Predictions of a model fitted to DFT for possibly hypothetical materials (not simulated directly)

According to ML-r2SCAN meta-GGA, ZnTcMoO6 (space group P-31c, #163) has a longitudinal sound speed of 6.55 km/s. According to ML-r2SCAN meta-GGA, CuMg2InSe4 (space group I-42m) has a longitudinal sound speed of 4.28 km/s. According to ML-r2SCAN meta-GGA, YCuSi2 (space group P21/m) has a longitudinal sound speed of 6.06 km/s. At the ML-r2SCAN meta-GGA level, La2YCu4B3 (space group P-4m2, #115) shows a longitudinal sound speed of 4.62 km/s. At the ML-r2SCAN meta-GGA level, FeAs5S2 (space group Pmma, #51) shows a longitudinal sound speed of 3.91 km/s. According to ML-r2SCAN meta-GGA, Pd2Zr3 (space group P-3m1, #164) has a longitudinal sound speed of 4.70 km/s. At the ML-r2SCAN+U level, CaCrB3O7 (space group Cmme, #67) shows a longitudinal sound speed of 9.71 km/s. According to ML-r2SCAN meta-GGA, CuSiBi (space group F-43m, #216) has a longitudinal sound speed of 3.67 km/s. At the ML-r2SCAN meta-GGA level, NdSr2Si2 (space group I4/mmm, #139) shows a longitudinal sound speed of 4.43 km/s. At the ML-r2SCAN meta-GGA level, Pu2Al (space group P63/mmc, #194) shows a longitudinal sound speed of 3.04 km/s. According to ML-r2SCAN+rVV10, RaCa2Bi2 (space group P-3m1, #164) has a longitudinal sound speed of 3.02 km/s. At the ML-r2SCAN meta-GGA level, Sc2InN (space group Cmcm, #63) shows a longitudinal sound speed of 6.32 km/s. At the ML-r2SCAN meta-GGA level, ScPd8 (space group I4/mmm, #139) shows a longitudinal sound speed of 4.76 km/s. At the ML-r2SCAN meta-GGA level, Lu2CoPd8 (space group P4/mmm, #123) shows a longitudinal sound speed of 4.38 km/s. At the ML-r2SCAN meta-GGA level, ZrCdNi (space group Pnma, #62) shows a longitudinal sound speed of 4.51 km/s. According to ML-r2SCAN meta-GGA, Ac3LaAg4O8 (space group I41/amd, #141) has a longitudinal sound speed of 4.05 km/s. According to ML-r2SCAN meta-GGA, Nb4Ag3N (space group Pm-3m) has a longitudinal sound speed of 5.22 km/s. At the ML-r2SCAN meta-GGA level, VAl2MoB4 (space group P21/c, #14) shows a longitudinal sound speed of 9.29 km/s. At the ML-r2SCAN+rVV10 level, Fe4Ge4Te5 (space group I41md, #109) shows a longitudinal sound speed of 4.33 km/s. According to ML-r2SCAN meta-GGA, La3Sc6Si2Ge9Ru20 (space group Amm2, #38) has a longitudinal sound speed of 5.53 km/s. At the ML-r2SCAN meta-GGA level, Lu2W3O12 (space group Pba2, #32) shows a longitudinal sound speed of 3.82 km/s. According to ML-r2SCAN meta-GGA, Sr4Ca11MgGe4Pt4 (space group P-4m2, #115) has a longitudinal sound speed of 3.81 km/s. According to ML-r2SCAN meta-GGA, Ca2Pd4MoSi3 (space group P-4m2) has a longitudinal sound speed of 5.15 km/s. According to ML-r2SCAN meta-GGA, La5Au (space group P4/mmm, #123) has a longitudinal sound speed of 2.74 km/s.